ML-r2SCAN+rVV10 predicts that C11H11N3O4 (space group No. 2) has a zero-point energy correction of 204 meV per atom.

ML-DFT (r2SCAN) predicts that TiPGa (space group No. 62) has a zero-point energy correction of 43.1 meV per atom.

ML-DFT (r2SCAN) predicts that NbCuRe2 (space group No. 63) has a zero-point energy correction of 31.5 meV per atom.

ML-DFT (r2SCAN) gives Cd4In2CuAgS8 (space group No. 4) a zero-point energy correction of 32.4 meV per atom.

ML-DFT (r2SCAN) gives Mg3HfZr2N6 (space group No. 12) a zero-point energy correction of 68.2 meV per atom.

ML-r2SCAN+rVV10 predicts that NbBi3Pt3O12 (space group No. 63) has a zero-point energy correction of 61.7 meV per atom.

ML-r2SCAN+rVV10 predicts that ThSeS (space group No. 11) has a zero-point energy correction of 28.6 meV per atom.

ML-r2SCAN+U predicts that LaIn2TeO8 (space group Cmmm) has a zero-point energy correction of 60.9 meV per atom.

ML-r2SCAN+rVV10 predicts that BaCoAs (space group No. 194) has a zero-point energy correction of 24.5 meV per atom.

ML-DFT (r2SCAN) gives Ca4Ga6O12S (space group No. 160) a zero-point energy correction of 64.7 meV per atom.

ML-DFT (r2SCAN) predicts that HoOH (space group No. 62) has a zero-point energy correction of 102 meV per atom.

ML-DFT (r2SCAN) predicts that Ba2AlRuO6 (space group Fm-3m) has a zero-point energy correction of 60.8 meV per atom.

ML-r2SCAN+U gives CaCo2O4 (space group No. 88) a zero-point energy correction of 74.5 meV per atom.

ML-DFT (r2SCAN) predicts that magnesium molybdate (space group No. 13) has a zero-point energy correction of 75 meV per atom.

ML-DFT (r2SCAN) gives Mg5Rh6Si (space group Cmmm) a zero-point energy correction of 39.9 meV per atom.

ML-DFT (r2SCAN) predicts that lutetium oxyselenide (space group No. 164) has a zero-point energy correction of 47.0 meV per atom.

ML-DFT (r2SCAN) gives Zr6Pb2O (space group No. 128) a zero-point energy correction of 29.8 meV per atom.

ML-DFT (r2SCAN) gives Zn15Si4 (space group No. 220) a zero-point energy correction of 28.4 meV per atom.

ML-r2SCAN+rVV10 predicts that Sr3SnSeS3 (space group Pm-3m) has a zero-point energy correction of 25.0 meV per atom.

ML-DFT (r2SCAN) predicts that Pr3Os4Ge13 (space group No. 223) has a zero-point energy correction of 27.8 meV per atom.

ML-DFT (r2SCAN) gives CoZn2In (space group No. 136) a zero-point energy correction of 26.9 meV per atom.

ML-DFT (r2SCAN) predicts that Sr3HfRu2Se3O6 (space group No. 194) has a zero-point energy correction of 48.4 meV per atom.

ML-DFT (r2SCAN) gives BaIrBi2 (space group No. 63) a zero-point energy correction of 16.2 meV per atom.

ML-r2SCAN+rVV10 predicts that rubidium tin iodide (space group No. 62) has a zero-point energy correction of 12.5 meV per atom.